Approximate values from a learned model for known or invented materials (not calculations).

We ran ML-r2SCAN+SOC on TlRa2PaO6 (thallium radium protactinium oxide) (space group C2/m) and found that its VB spin splitting is 0.0 meV. We ran ML-r²SCAN on Mn3RuIr4 (space group P4/mmm) and found that its C11 is 438 GPa.